Approximate values: calculated results with some random noise added.

Approximate HSE puts the E_c − ε(-1/-2) for a pair made of a Mo vacancy and a F atom occupying a S lattice site in 2H-MoS2 at 0.77 eV.
For Cl diffusing interstitially in anatase TiO2 (I4_1/amd, +1 charge state), the migration barrier in the (0 0 1) plane expected from approximate HSE is about 0.9 eV.
Evaluating the migration barrier along [0 0 1] for W diffusing interstitially in polar orthorhombic HfO2 (Pca2_1, +6 charge state) with approximate HSE gives about 2.4 eV.
Approximate r²SCAN puts the grain boundary segregation free energy for Pt solute in Ti at 750 K at about -0.59 eV.
The approximate r2SCAN+rVV10 with HSE06 band edges data give the band offset VBM(bottom layer) − VBM(top layer) for the SbI3/MoTe2 vdW heterojunction (remark: this method failed a lab check: barrier for holes) as 0.98 eV.
Result for diffusion of Zn-site Ti via Zn vacancies in zinc-blende ZnTe (F-43m, neutral), approximate HSE level, energy of the highest-lying transition state in which the impurity atom moves: about 1.29 eV.
For substitutional Sb on Ge or Si sites at the Ge/Si0.25Ge0.75(001) interface (0.79×10¹⁴ per cm²) (remark: the alloy is an ordered stand-in), we find the approximate r²SCAN bulk-to-interface segregation energy ΔE_seg (Si0.25Ge0.75 bulk reference) to be about -0.02 eV.
For a system consisting of Ru solute in Ta at 700 K, the approximate r²SCAN GB segregation energy at the energetically preferred site is about 0.14 eV.
